Crystal, Symmetry, Theory, Transverse sound speed [km/s]
BiY2GaS6, P21/m, ML-r²SCAN+rVV10, 2.3
La2MgF8, C2/m, ML-r²SCAN+U+rVV10, 2.5
Ru2NbHf3, P4/mmm, ML-DFT (r2SCAN), 2.6
SrCaZnAs2, Cmc21, ML-r²SCAN+rVV10, 2.7